Estimates, from a fitted model

# ML-estimated electrical resistivity [μΩ cm]; ML-estimated Debye temperature [K]; ML-estimated highest phonon frequency [cm⁻¹]; ML-estimated thermal conductivity [W/(m K)]
Na2ScPb: 138, 212, 230, 1.5
NbSiCo: 135, 557, 450, 11
Co3Bi: 67, 251, 230, 13
MnPtO2 (R-3m): 10.1, 360, 650, 75
GeRhAu: 45.6, 244, 250, 18
NbSiAs0.99Ge0.01: 281, 492, 400, 10